ML-r²SCAN with HSE06 band edges gives bromine substituting for oxygen (BrO) in BaSr2O3 (Immm, No. 71) (remark: further charges may be stable) a transition level above valence band (+1/0) of 4.0 eV. ML-DFT-r2SCAN gives Ni2PtGe3 (P-3m1, No. 164) a shear modulus of 51 GPa. ML-r²SCAN+rVV10 gives Ca4Pd3P (I4/mmm, No. 139) a bulk modulus of 61 GPa. ML-DFT-r2SCAN predicts that HfTa5Mo4 (P4/mmm) has a formation energy of -0.1 eV per atom. ML-r²SCAN+rVV10 with HSE06 band edges gives a Ti3InN(111)/ZnSe(100) Schottky contact (remark: this method failed a lab check) an electron barrier of 1.0 eV. ML-r²SCAN+rVV10 predicts that Cs5Li10Sn3P9 (P21/c, No. 14) has an electron effective mass of 0.8 electron masses. ML-DFT-HSE06 gives Ca3Cu8SiNi4O16 (P-1, No. 2) an electronic permittivity of 4.9. an ML model of a dielectric-dependent hybrid with spin–orbit coupling predicts that a Ba0.5Sr0.5HfO3/LaGa0.25Sc0.75O3 heterostructure, coherently strained to (001)-oriented SrZrO3 (remark: this method failed a lab check) has a hole barrier from the first layer into the second of -0.5 eV. ML-r²SCAN+rVV10 gives a-Ge21Sb49Se30 (at.%) (remark: a learned potential made the glass) a Young's modulus of 31 GPa. ML-r²SCAN with HSE06's shift gives amorphous 48ZnO-18.7In2O3-14.7Al2O3-18.7WO3 (mol%) (remark: a learned potential made the glass; this method failed a lab check) an estimated Tauc gap of 3.5 eV. ML-r²SCAN+rVV10 predicts that a (001) slab of silicon ditelluride (SiTe2) (I-42d, No. 122) has a surface energy of 0.5 J/m². ML-HSE06 with spin–orbit coupling predicts that an In0.0625Al0.9375P/GaAs0.375P0.625 heterostructure, coherently strained to (110)-oriented GaAs (remark: this method failed a lab check) has a hole barrier from the first layer into the second of -0.7 eV. ML-DFT-r2SCAN gives the C–Hf antisite pair in hafnium carbide (HfC) (P63/mmc, No. 194) (charge: 0) an energy to exchange two nearby atoms of 14.1 eV. ML-DFT-HSE06 predicts that a-In2O3–MgO (94.2 mol% In2O3, 5.8 mol% MgO) (remark: a learned potential made the glass) has an estimated gap with tail states of 3.2 eV. ML-r²SCAN+rVV10 gives single-layer Sb2Te3 in contact with W(100) a unrelaxed work of separation of 4.4 J/m². ML-DFT-r2SCAN predicts that Sr4H12PdRh (P-3, No. 147) has a phonon-limited resistivity at 300 K of 48 μΩ cm. ML-DFT-HSE06 predicts that a lithium-site vacancy (VLi) in K2Li14Pb3O14 (Immm, No. 71) (remark: further charges may be stable) has a transition level above valence band (0/-1) of 0.8 eV. ML-DFT-r2SCAN predicts that TiSc3Ir2 (Pmc21, No. 26) has a plasma frequency of 2.1 eV. ML-DFT-HSE06 gives a (10-14)-oriented YZnPS surface (R-3m, No. 166) (from the bulk band edges) an ionization energy of 4.9 eV. ML-DFT-r2SCAN predicts that a-Ni46Ti24N30 (at.%) (remark: a learned potential made the glass) has a density of 6.5 g/cm³. an ML model of a dielectric-dependent hybrid with spin–orbit coupling predicts that KTa0.5Sb0.5O3/La0.5Bi0.5ScO3 on Ba0.5Sr0.5TiO3(001) (remark: this method failed a lab check) has a hole barrier from the first layer into the second of -1.4 eV. ML-DFT-PBEsol predicts that a (10-12)-oriented Zr6RhIn2 surface (P-62m, No. 189) has a surface energy of 1.7 J/m². ML-r²SCAN+rVV10 gives a-Al0.84Si0.11La0.05O0.88N0.45 (remark: a learned potential made the glass) a density of 3.3 g/cm³. ML-r²SCAN+rVV10 with HSE06 band edges gives monolayer BiOCl on Y(10-10) (remark: this method failed a lab check) an electron barrier of 0.4 eV.